Properties predicted by machine learning for real and hypothetical materials.

With ML-PBEsol, we obtain for the (113) surface plane of Li₂PtIn₈ (P4/mmm, No. 123) a surface energy of 0.57 J/m2.

With ML-r2SCAN, we obtain for EuCu₉Si₈C₂ (I4̄3m, No. 217) a predicted band gap of 0.00 eV.